Machine-learning estimates, not calculations

## Mg(0001) on MgAl2O4(001) (spinel structure)
ML-estimated r²SCAN+rVV10 results
remark: this method failed a lab check: a work of adhesion's change between two substrates
work of separation (WoS): 0.35 J/m2

## R-3m Ti8C5(01-12)/F-43m ScNiSb(100)
ML-estimated r²SCAN+rVV10 results
remark: this method failed a lab check: work of separation
work of interfacial separation: 2.4 J/m2

## P-6m2 TaN(11-20)/P-3m1 Ti2O(0001)
ML-estimated r²SCAN+rVV10 results
work of interfacial separation: 4.88 J/m2

## Be(0001) on top of orthorhombic perovskite-structured LaGaO3(120)
ML-estimated r²SCAN+rVV10 results
remark: this method failed a lab check: a work of adhesion's change between two substrates
work of separation (WoS): 1.55 J/m2

## Pm-3m MgAg(110)/Fm-3m YB12(111)
ML-estimated r²SCAN+rVV10 results
work of interfacial separation: 2.9 J/m2

## P63/mmc Ta2AlC(0001)/P-3m1 HfS2(0001)
ML-estimated r²SCAN+rVV10 results
remark: this method failed a lab check: work of separation
work of interfacial separation: 1.98 J/m2

## I41/amd TiO2(112)/I41/a BaMoO4(001)
ML-estimated r²SCAN+rVV10 results
work of interfacial separation: 1.05 J/m2

## Fm-3m AgBr(110)/Fm-3m CaO(100)
ML-estimated r²SCAN+rVV10 results
work of interfacial separation: 0.65 J/m2

## R32 Ni3Se2(10-11)/Fm-3m TaC(100)
ML-estimated r²SCAN+rVV10 results
work of interfacial separation: 1.32 J/m2

## Rh(001) on C(001) (diamond structure)
ML-estimated r²SCAN+rVV10 results
remark: this method failed its lab check
work of separation (WoS): 4.01 J/m2

## Pnnm FeAs2(001)/P-3m1 MgO2H2(0001)
ML-estimated r²SCAN+rVV10 results
work of interfacial separation: 0.38 J/m2

## Fm-3m Al(111)/R-3m NaN3(11-20)
ML-estimated r²SCAN+rVV10 results
remark: this method failed a lab check: work of separation
work of interfacial separation: 0.38 J/m2

## C2/m TaSb2(10-1)/P63/mmc LiO(10-10)
ML-estimated r²SCAN+rVV10 results
remark: this method failed a lab check: work of separation
work of interfacial separation: 0.53 J/m2

## Pnma NiGe(101)/P213 CoSi(110)
ML-estimated r²SCAN+rVV10 results
work of interfacial separation: 3.04 J/m2

## P-31c Ti3O(10-10)/Pnma PbBr2(001)
ML-estimated r²SCAN+rVV10 results
remark: this method failed a lab check: work of separation
work of interfacial separation: 1.55 J/m2

## Fm-3m YP(100)/C2221 BaNb2O6(001)
ML-estimated r²SCAN+rVV10 results
remark: this method failed a lab check: work of separation
work of interfacial separation: 1.22 J/m2

## C2/m TaSb2(10-1)/Fm-3m Rh(100)
ML-estimated r²SCAN+rVV10 results
work of interfacial separation: 3.02 J/m2

## Fm-3m NiSi2(111)/Pnma NiSi(001)
ML-estimated r²SCAN+rVV10 results
work of interfacial separation: 2.51 J/m2

## Fm-3m HfO2(111) on Pmmm KAuO2(001)
ML-estimated r²SCAN+rVV10 results
work of interfacial separation: 0.35 J/m2

## Pnma MoGe2(001)/R3m InSe(0001)
ML-estimated r²SCAN+rVV10 results
remark: this method failed a lab check: work of separation
work of interfacial separation: 0.69 J/m2

## P6/mmm YB2(10-10)/I4/mmm WSi2(001)
ML-estimated r²SCAN+rVV10 results
work of interfacial separation: 4.37 J/m2

## P21/c Pt5Se4(001)/P43212 Cu2S(101)
ML-estimated r²SCAN+rVV10 results
remark: this method failed a lab check: work of separation
work of interfacial separation: 0.77 J/m2

## Pm-3m HoHg(111) on Pmmn TaNi3(010)
ML-estimated r²SCAN+rVV10 results
work of interfacial separation: 3.76 J/m2

## P41212 Ti5Si4(101) on Fm-3m Rb2PtCl6(100)
ML-estimated r²SCAN+rVV10 results
remark: this method failed a lab check: work of separation
work of interfacial separation: 0.75 J/m2

## R-3m PtCoO2(0001)/I4/mcm Mo2B(101)
ML-estimated r²SCAN+rVV10 results
work of interfacial separation: 6.03 J/m2

## P21/c Co2Al9(101)/Im-3m Nb(111)
ML-estimated r²SCAN+rVV10 results
work of interfacial separation: 4.09 J/m2

## C2 Ni5Ge3(100)/F-43m ZnS(110)
ML-estimated r²SCAN+rVV10 results
remark: this method failed a lab check: work of separation
work of interfacial separation: 1.26 J/m2

## Fd-3m Ti2C(111)/P-3m1 La2O2S(0001)
ML-estimated r²SCAN+rVV10 results
remark: this method failed a lab check: work of separation
work of interfacial separation: 2.2 J/m2

## Pmmn Ag3Sn(100)/I4/mcm CoSn2(110)
ML-estimated r²SCAN+rVV10 results
work of interfacial separation: 1.49 J/m2

## Pm-3m ZrRh3(110) on Pm-3m ZrRu(100)
ML-estimated r²SCAN+rVV10 results
work of interfacial separation: 5.1 J/m2

## Pa-3 PdAs2(111)/R-3m SrSn2As2(0001)
ML-estimated r²SCAN+rVV10 results
work of interfacial separation: 1.12 J/m2

## P-3m1 HfTe2(0001)/Pmmn TaNi3(100)
ML-estimated r²SCAN+rVV10 results
work of interfacial separation: 1.42 J/m2